| crystal | theory | remark | conduction offset (film less substrate) [eV] |
|---|---|---|---|
| I-4 Cu2ZnGeTe4(001) on C2/m SrBi2O4(100), fit 2 | ML-r²SCAN+rVV10 with HSE06 band edges | - | -1.05 |
| cubic potassium bromide (110) on a cubic sodium fluoride (100) substrate | ML-r²SCAN+rVV10 with HSE06 band edges | - | -1.05 |
| cubic lithium bromide (110) on a cubic gallium phosphide (110) substrate | ML-r²SCAN+rVV10 with HSE06 band edges | - | 1.45 |
| Pnma Sb2Se3(100) on Pm-3m SrTiO3(100), fit 3 | ML-r²SCAN+rVV10 with HSE06 band edges | - | -0.59 |
| rhombohedral zinc metatitanate (10-14) on a tetragonal copper aluminum disulfide (110) substrate | ML-r²SCAN+rVV10 with HSE06 band edges | - | -0.93 |
| orthorhombic thallium iodide (111) on a β-Ba₂TiO₄(010) substrate | ML-r²SCAN+rVV10 with HSE06 band edges | - | -2.28 |
| P4mm BaTiO3(100) on R-3m KErS2(0001) | ML-r²SCAN+rVV10 with HSE06 band edges | 4f levels left out | -2.64 |
| cubic sodium fluoride (100) on a trigonal tin diselenide (0001) substrate | ML-r²SCAN+rVV10 with HSE06 band edges | - | 5.38 |
| Fm-3m TbN(100) on Pnma LaGaO3(001) | ML-r²SCAN+rVV10 with HSE06 band edges | 4f levels left out | -1.92 |
| R3m Sb2TeSe2(0001) on Fm-3m Rb2TeCl6(111) | ML-r²SCAN+rVV10 with HSE06 band edges | - | -0.96 |
| Cmcm Ta3N5(110) on P-3m1 La2S3(0001) | ML-r²SCAN+rVV10 with HSE06 band edges | - | -0.69 |
| cubic lithium bromide (100) on an orthorhombic ScAlN₂(100) [wurtzite (11-20)] substrate | ML-r²SCAN+rVV10 with HSE06 band edges | - | 0.35 |